1. Ge28H12F4N4Te2Ba2 (P-1): ML-r²SCAN+rVV10 shifted to the HSE06 gap refractive index at 589 nm 3.6
2. Rb3BiCl6 (C2/c): ML-r²SCAN+rVV10 shifted to the HSE06 gap refractive index at 589 nm 1.8
3. MnN4H8Cl2 (C2/c): ML-r²SCAN+rVV10 shifted to the HSE06 gap refractive index at 589 nm 1.7
4. C11H16ClN5S2 (Cc): ML-r²SCAN+rVV10 shifted to the HSE06 gap refractive index at 589 nm 1.8
5. SrInF5 (C2/c): ML-r²SCAN shifted to the HSE06 gap refractive index at 589 nm 1.4
6. VPSe4 (I-4): ML-r²SCAN+rVV10 shifted to the HSE06 gap refractive index at 589 nm 3.3
7. Cs2HgPdBr6 (I4/mmm): ML-r²SCAN+rVV10 shifted to the HSE06 gap refractive index at 589 nm 2.8
8. SrY4Al4TiO15 (Pmma): ML-r²SCAN shifted to the HSE06 gap refractive index at 589 nm 2.0
9. BaAg2NiF6 (C2/m): ML-r²SCAN shifted to the HSE06 gap refractive index at 589 nm 1.6
10. Mg3MoO6 (R-3): ML-r²SCAN shifted to the HSE06 gap refractive index at 589 nm 2.2
11. La2AsH3 (C2/m): ML-r²SCAN shifted to the HSE06 gap+SOC refractive index at 589 nm 3.6
12. CuZrNO (R-3m): ML-r²SCAN shifted to the HSE06 gap refractive index at 589 nm 3.0
13. NpTl2V4BiO16 (C2/m): ML-r²SCAN shifted to the HSE06 gap refractive index at 589 nm 2.2
14. Sr4Sn2GePbO12 (P2_1): ML-r²SCAN shifted to the HSE06 gap refractive index at 589 nm 2.1
15. PtFe2(PO4)3 (C2/c): ML-r²SCAN+U shifted to the HSE06 gap refractive index at 589 nm 2.0
16. SrAcCeN4 (I4mm): ML-r²SCAN shifted to the HSE06 gap refractive index at 589 nm 3.6
17. ScCoH6 (R-3m): ML-r²SCAN shifted to the HSE06 gap refractive index at 589 nm 2.9
18. C12H12CuSb10O6 (P-1): ML-r²SCAN+rVV10 shifted to the HSE06 gap refractive index at 589 nm 2.5
19. Tl2Cr2O7 (Fd-3m): ML-r²SCAN+U shifted to the HSE06 gap refractive index at 589 nm 3.5
20. Sr4FeNbO8 (Cmmm): ML-r²SCAN+U shifted to the HSE06 gap refractive index at 589 nm 2.1
21. Ba2Gd3Ti3NbO15 (P3c1): ML-r²SCAN shifted to the HSE06 gap refractive index at 589 nm 2.2
22. Rb2Al2NpTe6 (C2/m): ML-r²SCAN+rVV10 shifted to the HSE06 gap refractive index at 589 nm 2.8
23. TlBa3I7 (Cmcm): ML-r²SCAN+rVV10 shifted to the HSE06 gap refractive index at 589 nm 2.1
24. Mn12H10C5SN6O4 (C2): ML-r²SCAN+rVV10 shifted to the HSE06 gap refractive index at 589 nm 2.6
25. TlSnAsF6 (P312): ML-r²SCAN shifted to the HSE06 gap refractive index at 589 nm 1.7
26. BiB3F12 (Im-3): ML-r²SCAN shifted to the HSE06 gap refractive index at 589 nm 1.5
27. KScI3 (P1): ML-r²SCAN+U+rVV10 shifted to the HSE06 gap refractive index at 589 nm 2.1
28. Cs4Sb3Te3PO21 (P312): ML-r²SCAN shifted to the HSE06 gap refractive index at 589 nm 1.7
29. V6Ga4B8O33 (P-1): ML-r²SCAN shifted to the HSE06 gap refractive index at 589 nm 2.1
30. Tl3BiI4F2 (C2): ML-r²SCAN+rVV10 shifted to the HSE06 gap refractive index at 589 nm 2.6
31. Rb6Na3Li12SmBi3Sb5 (P-1): ML-r²SCAN shifted to the HSE06 gap refractive index at 589 nm 3.5
32. Nb4V2FeGeO14 (Pm): ML-r²SCAN+U shifted to the HSE06 gap refractive index at 589 nm 2.6